A fitted model's guesses for real and hypothetical materials (not first-principles results)

With ML-r2SCAN with HSE06 band edges, we obtain for VB2 on InP(001) (remark: this method failed a lab check) an Ec − EF at the interface of 0.29 eV.
Calculations on orthorhombic RuP2 (010) with an orthorhombic SiSe2 (110) overlayer with ML-r2SCAN+rVV10 with HSE06 band edges yield a valence band offset ΔEv (positive if lower in RuP2) of -0.67 eV.
With ML-r²SCAN, we obtain for Li4MgCoTc4O12 (P-1, no. 2) an estimated energy band gap of 0.97 eV.
With ML-r²SCAN, we obtain for a (0001) slab of Ti4AuInC2 (P-6m2, no. 187) a work function φ of 4.42 eV.
With ML-r2SCAN+rVV10, we obtain for Sn2GeS3 (P3m1, no. 156) a bulk modulus of 42.1 GPa.
With ML-HSE06+SOC, we obtain for the Ge/In0.1875Ga0.8125Sb heterojunction on a (001) InAs substrate (remark: this method failed a lab check) a conduction band offset ΔEc (positive if lower in Ge) of 0.70 eV.
Calculations on amorphous SiC0.613 (2.457 g/cm3) with ML-r2SCAN+rVV10 (remark: a learned potential made the glass) yield a Young's modulus (Y) of 175 GPa.
With ML-r²SCAN, we obtain for a (001) slab of FeGa4Y (I4/mcm, no. 140) a work function φ of 3.67 eV.
Calculations on Y4MnAg2Te6O2 (P-1) with ML-r2SCAN and r2SCAN+rVV10 yield an ε_inf of 9.2.
Calculations on CdAl2O2S2 (R-3m, no. 166) with ML-HSE06+D3 yield an estimated energy band gap of 3.38 eV.
Calculations on the Ti-terminated CaTiO3 (010)/V (110) interface with ML-r2SCAN+rVV10 with HSE06 band edges yield an Ec − EF at the interface of 0.25 eV.
Calculations on Cs4K3Rb2H18Rh3 (I4/mmm, no. 139) (T = 300 K) with ML-r²SCAN yield a phonon thermal conductivity of the isotopically pure crystal of 1.23 W m-1 K-1.
Calculations on a-Ti0.7Zn0.3O1.7 deposited on ML WS2 with ML-r2SCAN with hybrid band edges (remark: a learned potential made the glass; this method failed a lab check) yield a conduction-edge offset (barrier for electrons) of 0.53 eV.
With ML-r2SCAN+rVV10, we obtain for a stack of two AgC2S2O6F6 monolayers (remark: this method failed a lab check) a work of separation of 0.157 J m⁻².
Calculations on PbTiO3/Y0.5Bi0.5ScO3 on BaHf0.25Ti0.75O3(001) with an ML model of a dielectric-dependent hybrid+SOC (remark: this method failed a lab check) yield a conduction band offset ΔEc (positive if lower in PbTiO3) of 1.66 eV.
Calculations on a (01-15) slab of HgAl2S2 (R-3m, no. 166) (from the bulk band edges) with ML-r²SCAN yield a VBM depth below vacuum of 5.67 eV.
Calculations on Sr16La7ZrN16 (P42/n, no. 86) with ML-r2SCAN, from the Fermi surface yield a directionally averaged Drude plasma energy of 1.30 eV.
Calculations on amorphous Te-Ga-Si (22 at.% Ga and 16 at.% Si, balance Te) with an ML model of a learned potential yield a density of 4.67 g cm⁻³.
With ML-r²SCAN, we obtain for Ru3Pt4Sn2 (P-3m1, no. 164) a free-carrier plasma frequency of 3.93 eV.
Calculations on GeFeO4 (C2/m, no. 12) with ML-r²SCAN yield a directionally averaged lattice thermal conductivity κl at 300 K for a monoisotopic composition (Peierls–Boltzmann equation, r2SCAN) of 23.9 W m-1 K-1.
With ML-r²SCAN, we obtain for SrNiO2 (R-3m, no. 166) an electron effective mass of 2.06 m0.
With ML-r2SCAN+rVV10 with HSE06 band edges, we obtain for rhombohedral GeSb2Te4 (0001) with a trigonal SrMg2Sb2 (0001) overlayer a valence band offset ΔEv (positive if lower in GeSb2Te4) of 0.43 eV.
Calculations on amorphous SiSrYON (23 at.% Si, 15.8 at.% Sr, 3.8 at.% Y, 36.7 at.% O and 20.6 at.% N) with ML-HSE06 (remark: a learned potential made the glass) yield an estimated energy gap including band tails of 3.95 eV.
Calculations on amorphous Co60B22P18 with ML-r²SCAN (remark: a learned potential made the glass; the modulus is about 15% above a fully relaxed glass's) yield a Young's modulus (Y) of 190 GPa.